Values estimated by a neural network for known or invented materials (not calculations).

Compound	Space group	Method	Shear modulus [GPa]
CsGe2AcO6	I41/acd	ML-r2SCAN meta-GGA	36
monoclinic ReNaSiO₆	C2/c	ML-r2SCAN meta-GGA	32
CaGa2FeCu2	C2/m	ML-r2SCAN meta-GGA	43
Ce2ZrIr	P4/mmm	ML-r2SCAN meta-GGA	31